In U3TbCsGe3S14 the ML-estimated enthalpy of formation ΔH_f is -1.41 eV/atom at room temperature.